ML-HSE06 hybrid DFT gives AlMgLaFeN$_{3}$ (space group C2/m, monoclinic) a predicted band gap E$_{g}$ of 1.11 eV.